Calculated results with some random noise added

approximate HSE06 gives La replacing a Hf atom next to Zr on the Hf site in monoclinic HfO2 (remark: the host may rearrange around La_Hf(+2)) a binding energy of the pair in charge state +2 of 0.5 eV.